ML estimates for materials that may not exist (not simulated directly).

Within ML-r²SCAN, Mg2Ni3Al2 [#139] is found to have a ρ × λ (worst axis) of 15.3 ×10⁻¹⁶ Ω m². Within ML-r²SCAN, Ti6GeC4As [#187] is found to have a ρ × λ (worst axis) of 33.0 ×10⁻¹⁶ Ω m².